orthorhombic ScNiIn2(001) surface [Cmcm]
functional: an ML model of the study of adsorption in HSE06 (starting from r2SCAN's structures)
O adsorption energy (HSE06): -1.72 eV

amorphous Al65Zr22Y13 oxide
functional: ML-r²SCAN
remark: a learned potential made the glass
static dielectric constant ε_0: 13.1

cubic Zr3Pt3Sb4 [I-43d], tungsten replacing antimony
functional: an ML model of the study of a defect (r2SCAN, against HSE06's band edges)
remark: further charges may be stable
formation energy of the defect with the Fermi level at mid-gap, under growth conditions that favour it: 3.30 eV

cubic MgSe (magnesium selenide) [F-43m], (110) surface
functional: ML-r2SCAN+rVV10
E_vac − E_VBM: 6.48 eV